These calculated values have been blurred a little, so none is exact.

For the Mo Σ3(112) CSL boundary with C solute in interstitial void no. 1 (2-fold simulation cell), the segregation energy per defect at the approximate r2SCAN level of theory is -1.18 eV.
We report the approximate r2SCAN segregation energy per defect for the Ru (10-11) GB with interstitial C (site 3, 2× supercell) as about -0.7 eV.
Within approximate r2SCAN (Ansatz, on a learned potential's structure, grain ang: 15, mesh ang: 32, relaxed ang: 10), the segregation energy per defect for the W Σ9(114) grain boundary (structure 2) with substitutional Cl at the loose site comes to about -2.69 eV.
When the ruthenium (11-21) grain boundary containing interstitial sulfur (site 1) and interstitial oxygen (site 3) is treated with approximate r2SCAN, the segregation energy per defect is -1.49 eV.
